- CaMo4In4(100) surface (space group I4/m, #87): ML-r2SCAN meta-GGA surface energy per unit area 0.99 J/m^2
- junction between BaZr0.5Sn0.5O3 and BaZr0.25Sn0.75O3, (001) orientation, at the in-plane lattice constant of BaHf0.75Ge0.25O3: an ML model of a dielectric-dependent hybrid+SOC (remark: this method failed a lab check) conduction band discontinuity ΔEc (positive if higher in BaZr0.25Sn0.75O3) -1.91 eV
- Ca5Pd6Sn6 (space group Im-3m, #229): ML-r2SCAN meta-GGA estimated Eg 0.00 eV
- HfOSe (space group P213, #198): ML-r2SCAN meta-GGA me* 1.21 mₑ